Machine-learning estimates, not calculations

Within estimated r2SCAN, Mn migration by the interstitial mechanism in ZrO2 (P21/c) (monoclinic, charge 0) is found to have a migration barrier of 2.49 eV.

Within surrogate HSE06, As migration by the vacancy mechanism in Y3Al5O12 (Ia-3d) (garnet, on O's site, paired with a vacancy of O, charge +1) is found to have a migration barrier of 2.18 eV.